Learned estimates of DFT results for real and hypothetical materials

Q: What does ML-HSE06 + spin-orbit coupling give for In0.5625Al0.4375Sb/AlSb on InAs(001) (remark: this method failed a lab check)?
A: The CBO (second layer relative to the first layer) is 0.12 eV.